- Tl(0001) on CaO(001) (rock salt structure): ML-r2SCAN+rVV10 with HSE06 band edges Φ_Bn 2.72 eV